Rough figures, taken from calculations and perturbed at random

Formula & Space group & System & Functional & Result \\
\hline
beta-Ga2O3 & - & nearest-neighbour configuration of Al substituting for Ga and Ca substituting for Ga & approximate HSE06 & distance of the +1/0 level below the conduction band 4.04 eV \\
α-Al2O3 & R-3c & Ge on Al's site next to Zn on Al's site & approximate HSE06 & ε(0/-2) measured down from the conduction band edge 2.56 eV \\
wurtzite GaN & P63mc & V_N vacancy & approximate HSE06 & ε(+3/+1) measured down from the conduction band edge 2.64 eV \\
wurtzite AlN & P63mc & complex of Hf substituting for Al and Hf substituting for Al & approximate HSE06 & transition level below conduction band (+1/0) 1.11 eV \\